# Surrogate-model predictions for known or invented materials

| crystal | functional | remark | elastic modulus (E) [GPa] |
|---|---|---|---|
| amorphous Ba66Ta12Ge11Sc11 oxide | ML-r2SCAN+rVV10 | a learned potential made the glass | 49 |
| amorphous Zr71Ni3N26 (at.%) | ML-r2SCAN | a learned potential made the glass; the modulus is about 15% above a fully relaxed glass's | 126 |
| amorphous Sn18Se55As27 | ML-r2SCAN+rVV10 | a learned potential made the glass | 20 |
| amorphous Si37As9Sb17Se37 (at.%) | ML-r2SCAN+rVV10 | a learned potential made the glass | 31 |